# Values estimated by a neural network for possibly hypothetical materials (not calculations)

| Formula | Space group | System | Functional | ΔH_sol (elemental solute reference) [eV] |
|---|---|---|---|---|
| Mo | Im-3m | dilute Sc solute | ML-r2SCAN | -0.13 |
| Bi (bismuth) | R-3m, no. 166 | dilute Sc impurity | ML-r²SCAN+rVV10 | -0.10 |